Machine-learning estimates, not calculations

Within ML-predicted HSE06, As on C's site next to Ge on Si's site in 4H-SiC (space group P63mc) is found to have a pairing energy for n-type limit, E_F = E_c (positive means attraction) of -0.09 eV.

Zn on Ga's site next to interstitial Be in beta-Ga2O3 (space group C2/m) was studied in ML-HSE06, where its pairing energy for neutral pair from neutral constituents (positive means attraction) equals 4.28 eV.

Be substituting for Sn complexed with a missing Sn atom in rutile tin dioxide (space group P42/mnm) was studied in surrogate HSE06, where its pairing energy for Be_{Sn}^{-} + V_{Sn}^{0} -> (Be_{Sn}-V_{Sn})^{-} (positive means attraction) equals 1.58 eV.

Within estimated HSE06, Lu substituting for Si complexed with Na substituting for Si in alpha-quartz silica is found to have a pairing energy for E_F = E_v + E_g/2 (positive means attraction) of 0.41 eV.

Te on a lattice site complexed with interstitial Fe in silicon-I was studied in surrogate HSE06, where its pairing energy for Te_{Si}^{0} + Fe_{i}^{0} -> (Te_{Si}-Fe_{i})^{0} (positive means attraction) equals 0.43 eV.

Lu substituting for In complexed with a missing Ga atom in IGZO (InGaZnO4) (space group P2/m) (ordered alloy phase) was studied in ML-predicted HSE06, where its pairing energy for Lu_{In}^{0} + V_{Ga}^{2-} -> (Lu_{In}-V_{Ga})^{2-} (positive means attraction) equals 0.15 eV.

B substituting for Ga complexed with F substituting for As in zinc-blende gallium arsenide (space group F-43m) was studied in ML-estimated HSE06, where its pairing energy for B_{Ga}^{0} + F_{As}^{0} -> (B_{Ga}-F_{As})^{0} (positive means attraction) equals 0.47 eV.

C substituting for O complexed with a missing O atom in rutile germanium dioxide (space group P42/mnm) was studied in ML-estimated HSE06, where its pairing energy for n-type limit, E_F = E_c (positive means attraction) equals 0.83 eV.

Al substituting for Ga complexed with Si substituting for As in CuAu-I ordered In0.5Ga0.5As (space group P-4m2) (ordered alloy phase) was studied in surrogate HSE06, where its pairing energy for n-type limit, E_F = E_c (positive means attraction) equals -0.1 eV.

Mg substituting for Hf complexed with Se substituting for O in ferroelectric orthorhombic hafnium oxide was studied in surrogate HSE06, where its pairing energy for n-type limit, E_F = E_c (positive means attraction) equals 0.18 eV.

Within estimated HSE06, Mo on Al's site next to Sr on Al's site in zinc-blende AlAs (space group F-43m) is found to have a pairing energy for Mo_{Al}^{0} + Sr_{Al}^{-} -> (Mo_{Al}-Sr_{Al})^{-} (positive means attraction) of 0.19 eV.

Cl on O's site next to a vacancy of Sr in tetragonal SrTiO3 (space group I4/mcm) was studied in surrogate HSE06, where its pairing energy for Cl_{O}^{+} + V_{Sr}^{0} -> (Cl_{O}-V_{Sr})^{+} (positive means attraction) equals 0.55 eV.

Within estimated HSE06, B substituting for Si complexed with interstitial Co in zinc-blende Si0.5Ge0.5 (ordered alloy phase) is found to have a pairing energy for p-type limit, E_F = E_v (positive means attraction) of 0.5 eV.

Mg substituting for Ga complexed with Na substituting for Ga in zinc-blende gallium antimonide (space group F-43m) was studied in surrogate HSE06, where its pairing energy for p-type limit, E_F = E_v (positive means attraction) equals 0.25 eV.

Si substituting for Ga complexed with a missing N atom in wurtzite gallium nitride (space group P63mc) was studied in surrogate HSE06, where its pairing energy for E_F = E_v + E_g/2 (positive means attraction) equals -0.93 eV.

Ga substituting for Ti complexed with interstitial Be in rutile (titanium dioxide) was studied in ML-estimated HSE06, where its pairing energy for E_F = E_v + E_g/2 (positive means attraction) equals 0.3 eV.